SrHfO3/KNbO3 interface, strained to LaAl0.25In0.75O3 (001) by an ML model of a dielectric-dependent hybrid with spin–orbit coupling (remark: this method failed a lab check) → conduction band offset E_c(KNbO3) − E_c(SrHfO3) -3.04 eV
a-P18.8Ti4.8Te3.9Nb2.4O70.2 by ML-r2SCAN+rVV10 (remark: a learned potential made the glass) → density ρ 3.43 g/cm3
Cs2TbAgI2Cl4 (space group Fm-3m) by ML-hybrid DFT (HSE06) → high-frequency dielectric constant 3.24
Hf3 Lu4 O12 (space group P-1, No. 2), Co_{Hf} by ML-hybrid DFT (HSE06) (remark: further charges may be stable) → transition level ε(-/0) measured from the VBM 1.16 eV
MgAl2O4(001) with a K(110) overlayer by ML-r2SCAN+rVV10 (remark: this method failed a lab check) → separation work 0.28 J m-2
La1 Mo1 N2 O4 Ti1 Y1 (space group P2_1, No. 4) by ML-hybrid DFT (HSE06) → high-frequency dielectric constant 7.80
B6 Nd1(211) surface (space group Pm-3m, No. 221) by ML-DFT (r2SCAN) → specific surface energy 1.99 J m-2
amorphous Nb80Zr20 oxide by ML-r2SCAN+rVV10 (remark: a learned potential made the glass) → energy of formation -2.99 eV atom⁻¹
LiBH4 (space group P42/nmc), H vacancy by ML-r2SCAN with HSE06 band edges (remark: further charges may be stable) → transition level ε(0/+) measured from the VBM 4.06 eV
Ag(110)/monolayer Sb2Te3 by ML-r2SCAN+rVV10 with HSE06 band edges (remark: this method failed a lab check) → n-type Schottky barrier -0.32 eV
Hf6 N5(131) surface (space group C2/m, No. 12) by an ML model of the study of adsorption in HSE06 (starting from r2SCAN+rVV10's structures) → CO adsorption energy (HSE06) -3.05 eV
Hf1 Si1 Te4 (space group Cmc2_1, No. 36) by ML-r2SCAN+rVV10 (remark: without LO-TO splitting) → maximum zone-center phonon frequency (no LO-TO splitting) 326 1/cm
Mg2 S1 Se2 Zn1 (space group Cmc2_1, No. 36), Li_{Mg} by ML-r2SCAN with HSE06 band edges (remark: further charges may be stable) → transition level ε(-/0) measured from the VBM 0.94 eV
Zr2Ag/F-terminated diamond(001) metal-semiconductor junction by ML-r2SCAN with HSE06 band edges (remark: this method failed a lab check) → n-type Schottky barrier 0.56 eV
rhombohedral Bi2Se3(0001) with a rhombohedral Sb2Te2Se(0001) overlayer, lattice match 2 by ML-r2SCAN+rVV10 with HSE06 band edges → valence band offset E_v(Sb2Te2Se) − E_v(Bi2Se3) 0.93 eV
Na3N (space group Pm-3n), (110) surface by ML-DFT (r2SCAN) → ionisation energy 2.21 eV